# Approximate values from a learned model (not simulated directly)

Task: estimate the ML-r2SCAN result for Nb15IrSi16 in Cm.
Answer: estimated band gap 0.00 eV